Machine-learning estimates, not calculations

| formula | space group | system | method | result |
|---|---|---|---|---|
| alpha-quartz SiO2 | P3221 | first-neighbour pair formed by K substituting for Si and a single Cu interstitial | ML-predicted HSE06 | binding energy of the pair in charge state -2 3.28 eV |
| monoclinic HfO2 | - | single Ca atom replacing Hf paired with Si on the O sublattice at nearest-neighbour distance | ML-estimated HSE06 | binding energy associated with Ca_Hf(-2) + Si_O(0) → Ca_Hf–Si_O(-2) 0.53 eV |
| 3C-SiC | - | substitutional B on the Si site adjacent to a single Ni interstitial | ML-estimated HSE06 | association energy for B_Si(0) + Ni_i(+1) → B_Si–Ni_i(+1) 1.89 eV |
| bulk hexagonal BN | - | interstitial H atom directly beside the Cl_N substitutional defect | ML-predicted HSE06 | binding energy of the -1 complex 1.11 eV |
| β-Ga2O3 | C2/m | Co atom at an interstitial site beside N replacing an O atom | ML-HSE06 | binding energy (positive if they attract) (N_O(-1) + Co_i(+2) → N_O–Co_i(+1)) 1.33 eV |
| wurtzite GaN | P63mc | W on Ga's site next to interstitial vanadium (V, which isn't a vacancy) | ML-HSE06 | association energy for Fermi level at the conduction band minimum (> 0 is attractive) 1.59 eV |
| alpha-Al2O3 | R-3c | Na on the Al site beside C substituting for O | ML-predicted HSE06 | E_B (neutral) 6.01 eV |
| HfZrO4 | Pc | extra Be atom between lattice sites immediately neighbouring an interstitial Zr atom, an ordered alloy | ML-estimated HSE06 | binding energy (positive if they attract) (Be_i(0) + Zr_i(-2) → Be_i–Zr_i(-2)) 1.11 eV |